# Surrogate-model predictions for known or invented materials (not first-principles results)

[ML-HSE06] UNaCl₄ [C2/c]: estimated band gap = 1.50 eV
[ML-r2SCAN] BaMgVN3 [Cmcm]: B_0 = 115 GPa
[ML-r2SCAN] Au₃Ni₂La [P6/mmm]: estimated band gap = 0.00 eV
[ML-r2SCAN+rVV10] AlSi2H15C6SO [P-1]: elastic shear modulus = 5.9 GPa
[ML-r2SCANh] ZnBeCa₈O₁₀ [I4]: ion-clamped dielectric constant = 3.47
[ML-r2SCAN+rVV10] amorphous Si₀.₄₇Nb₀.₂₈Ti₀.₂₅O₂.₁₄ (remark: a learned potential made the glass): mass density ρ_m = 3.14 g/cc
[ML-r2SCAN] potassium in molybdenum at 650 K: ΔG_seg (bulk → GB) = -2.27 eV
[ML-HSE06] Li₃Sb [P6₃/mmc], (0001) surface plane, from the bulk band edges: ionization potential = 3.19 eV
[ML-r2SCAN and HSE06] Fe₈La₁₄AsO₃₁ [I4/m]: ion-clamped dielectric constant = 5.07
[ML-r2SCAN] Al₅CuY₆ [Cmmm]: elastic shear modulus = 37.2 GPa
[ML-r2SCAN+rVV10] C-ended Ti₃AlC(001) (antiperovskite structure) covered by Pb(111) (remark: this method failed a lab check): ideal work of separation = 1.49 J/m²
[ML-HSE06] Ti₁₁LaO₂₀ [P2/c]: ion-clamped dielectric constant = 6.25
[ML-r2SCAN] EuN₂P₂ [I4/mmm]: estimated band gap = 0.00 eV
[ML-r2SCAN] crystalline VN/Al₂O₃ (remark: a learned potential made the glass; this method failed a lab check): metal gate effective work function = 3.96 eV
[ML-r2SCAN] Zr₂HgF₁₁ [C2/c]: effective mass (holes) = 10.9 m_0
[ML-HSE06] NbTaO₅ [C2], neutral O-site vacancy, oxygen chemical potential at its upper limit: ΔE_f = 4.88 eV
[ML-r2SCAN] Rh [P6₃/mmc], dilute Ga dopant: solution energy referenced to the solute's elemental chemical potential = -1.21 eV
[ML-r2SCAN+rVV10] ScLiBr₄ [P2/c]: effective mass (holes) = 1.77 m_0
[ML-HSE06 + SOC] Si₁₋ₓSnₓ (x = 0.9375)/Si, strained to Si₀.₇₅Ge₀.₂₅ (001) (remark: this method failed a lab check): E_c(Si) - E_c(Si₀.₀₆₂₅Sn₀.₉₃₇₅) = -0.29 eV
[ML-r2SCAN with HSE06's shift] amorphous P₀.₆₁Ta₀.₃₉O₂.₅ (remark: a learned potential made the glass; this method failed a lab check): estimated band gap energy by the Tauc method = 4.83 eV
[ML-PBEsol] Zr₃DyN₂ [R3̄m]: ρ(300 K) = 56 micro-ohm cm
[ML-r2SCAN] HfFeAs [Pnma], (111) surface: workfunction = 3.88 eV
[ML-HSE06] amorphous Ta59Pt21Sr20 oxide (remark: a learned potential made the glass): estimated E_g including tail states = 4.31 eV
[ML-r2SCAN] Pt₄La₃P₄ [I4̄3m]: plasma energy ħω_p = 2.04 eV